Surrogate-model predictions

| Crystal | Functional | Remark | Result |
|---|---|---|---|
| P6/mmm SrPd5(0001) on P63/mmc CuS(0001) | estimated r2SCAN+rVV10 | - | separation work 2 J/m2 |
| NiSb(10-11) with a ThGe(100) overlayer | estimated r2SCAN+rVV10 | - | separation work 2.34 J/m2 |
| Mo(110) with a MoSi2(110) overlayer | estimated r2SCAN+rVV10 | - | separation work 4.9 J/m2 |
| RbHoO2(0001) with a Fe(111) overlayer | estimated r2SCAN+rVV10 | this method failed a lab check: work of separation | separation work 0.34 J/m2 |
| MoSi2(101) with a CuAl(10-1) overlayer | estimated r2SCAN+rVV10 | - | separation work 2.97 J/m2 |
| Ag2BaSnS4(001) with a RhSi(110) overlayer | estimated r2SCAN+rVV10 | this method failed a lab check: work of separation | separation work 0.97 J/m2 |
| RbN3(001) with a PbTe(100) overlayer | estimated r2SCAN+rVV10 | - | separation work 0.35 J/m2 |
| Zn(0001) on Al-ended Ta2AlC(0001) (211 MAX structure) | estimated r2SCAN+rVV10 | this method has passed no lab check, and failed one on pairs that react | ideal work of separation (W_sep) 1.98 J/m2 |
| ZrSiO4(110) with a GaO2H(100) overlayer | estimated r2SCAN+rVV10 | - | separation work 1.3 J/m2 |
| Ta3AlC2(0001) with a TaNi2(001) overlayer | estimated r2SCAN+rVV10 | - | separation work 5.25 J/m2 |
| monoclinic Al2O3(100) with a Fe3Si(100) overlayer | estimated r2SCAN+rVV10 | this method failed a lab check: work of separation | separation work 1.73 J/m2 |
| AlPO4(0001) with a TaNi3(001) overlayer | estimated r2SCAN+rVV10 | this method failed a lab check: work of separation | separation work 1.58 J/m2 |
| LiRhO2(10-14) with a NbSe2(0001) overlayer | estimated r2SCAN+rVV10 | this method failed a lab check: work of separation | separation work 1.12 J/m2 |
| SnO(001) with a Th(110) overlayer | estimated r2SCAN+rVV10 | this method failed a lab check: work of separation | separation work 1 J/m2 |
| Ba2ZnBi2(110) with a Ru(10-10) overlayer | estimated r2SCAN+rVV10 | this method failed a lab check: work of separation | separation work 1.89 J/m2 |
| Ca4Sb2O(001) with a BP(110) overlayer | estimated r2SCAN+rVV10 | - | separation work 0.8 J/m2 |
| CuTe(001) with a body-centered cubic W(110) overlayer | estimated r2SCAN+rVV10 | - | separation work 1.76 J/m2 |
| Ca3SnO(110) with a NdCuS2(001) overlayer | estimated r2SCAN+rVV10 | - | separation work 1 J/m2 |
| WSi2(001) with a Pt(100) overlayer | estimated r2SCAN+rVV10 | - | separation work 5.34 J/m2 |
| Co2AlSi2(0001) with a RhSi(111) overlayer | estimated r2SCAN+rVV10 | - | separation work 4.15 J/m2 |
| Im-3m Mo(110) on P-3m1 CaMg2N2(0001) | estimated r2SCAN+rVV10 | this method failed a lab check: work of separation | separation work 1.94 J/m2 |
| Sm(0001) with a Cr5B3(112) overlayer | estimated r2SCAN+rVV10 | - | separation work 3.74 J/m2 |
| InNbO4(11-1) with an YB2(10-11) overlayer | estimated r2SCAN+rVV10 | this method failed a lab check: work of separation | separation work 2.16 J/m2 |
| CaWO4(112) with a Sr3GaN3(0001) overlayer | estimated r2SCAN+rVV10 | - | separation work 0.85 J/m2 |